1. Ba2PuSe18 (space group P1): ML-DFT (r2SCAN) n 2.92
2. Cd7NiTe8 (space group No. 146): ML-r2SCAN and r2SCAN+rVV10 n 2.99